Values estimated by a neural network for known or invented materials (not calculations):

| Formula | Symmetry | System | Functional | Remark | Result |
|---|---|---|---|---|---|
| Sr₃HfTiGeO₉ | P1̄, no. 2 | - | ML-r2SCANh | - | electronic part of the relative permittivity (εel) 4.27 |
| Sr₃BaPtO₆ | R3̄c, no. 167 | - | ML-r²SCAN | - | average electron effective mass 4.6 m₀ |
| RbAlSi₄O₁₀ | P6₃/mmc, no. 194 | - | ML-r²SCAN | - | hole effective mass mp* 3.21 m₀ |
| Sn₄₆As₃₁Si₂₃ glass | - | - | ML-r2SCAN+rVV10 | a learned potential made the glass | density 5.36 g/cc |
| SrNb₂O₆ (strontium metaniobate) | Pbcn, no. 60 | - | ML-r²SCAN | - | average linear thermal expansion coefficient at 300 K 8.1 10⁻⁶/K |
| TiV7 | P4/mmm | (001) surface | ML-r²SCAN | - | surface energy γ 2.17 J/m2 |
| Mg6AuGe2 | Immm | (013) surface | ML-r²SCAN | - | work function 3.67 eV |
| Pr₂Cu₂Mg | C2/m, no. 12 | - | ML-r²SCAN | 4f levels left out | estimated energy gap 0.00 eV |
| W (tungsten) | Im3̄m, no. 229 | Pd in dilute solid solution | ML-r²SCAN | - | ΔH_sol (elemental solute reference) 1.48 eV |
| a-Er₀.₇Ta₀.₃O₁.₈/4H-SiC heterojunction | - | - | ML-r2SCAN with hybrid band edges | a learned potential made the glass; this method failed a lab check; 4f levels left out | ΔEc (barrier for electrons) 0.29 eV |
| BaO-WO₃ glass (molar ratio 57:43) | - | - | ML-r2SCAN+rVV10 | a learned potential made the glass | density 5.82 g/cc |
| BaMg₂As₂(0001) [P3̄m1]/LaTaO₄(100) [P2₁/c] stack | - | - | ML-r2SCAN+rVV10 | this method failed a lab check | ideal work of separation (W_sep) 1.09 J/m2 |
| Mg₂GeF₈ | C2/m, no. 12 | - | ML-r²SCAN | - | hole effective mass mp* 7.3 m₀ |
| monolayer SnSe on RhTe2 | - | - | ML-r2SCAN+rVV10 with HSE06 band edges | this method failed a lab check | n-type Schottky barrier 1.31 eV |
| Ge₄₂Se₄₀Si₁₃Sb₅ glass | - | - | ML-r2SCAN+rVV10 | a learned potential made the glass | density 4.52 g/cc |
| Zn2C | Pnnm | - | ML-r²SCAN | without LO-TO splitting | ω_max(Γ) 1061 cm^-1 |
| FrLiF₂ | I4/mcm, no. 140 | - | ML-r²SCAN | - | incompressibility 31.6 GPa |
| ZrVAs | Pnma, no. 62 | - | ML-r²SCAN | - | free-carrier plasma frequency 2.56 eV |
| Ta₄₆Ge₄₅Sb₉ glass | - | - | ML-r2SCAN+rVV10 | a learned potential made the glass | modulus of elasticity in tension 111 GPa |
| Al(100) [Fm3̄m]/BaO(100) [Fm3̄m] stack | - | - | ML-r2SCAN+rVV10 with HSE06 band edges | this method failed a lab check | n-type Schottky barrier 0.41 eV |
| amorphous Ga19Ge3Se52In26 | - | - | ML-r2SCAN+rVV10 | a learned potential made the glass | formation energy relative to the pure elements -0.56 eV per atom |
| RbZn₂PSe₇ | P2₁2₁2₁, no. 19 | T/K = 300 | ML-r2SCAN+rVV10 | - | lattice thermal conductivity κ_pure of isotopically pure material 0.46 W m⁻¹ K⁻¹ |
| a-Ga₂Ge₂O₇/monolayer WS₂ heterojunction | - | - | ML-r2SCAN with hybrid band edges | a learned potential made the glass; this method failed a lab check | ΔEc (barrier for electrons) -0.19 eV |
| Mg₃FeInN₄(121) | Pbcn, no. 60 | - | ML-r²SCAN | - | ionization potential (IP) 3.77 eV |